Values estimated by a neural network for real and hypothetical materials (not first-principles results)

an ML model of a dielectric-dependent hybrid+SOC run on BaxPb1−xZrO3 (x = 0.5)/LaxBi1−xScO3 (x = 0.5) grown on PbHf0.75Sn0.25O3(001) (remark: this method failed a lab check) finished: conduction band discontinuity ΔEc (positive if higher in La0.5Bi0.5ScO3) = -0.34 eV
ML-r2SCAN run on Al, Mn in dilute solid solution finished: impurity solution energy relative to its pure element = -0.61 eV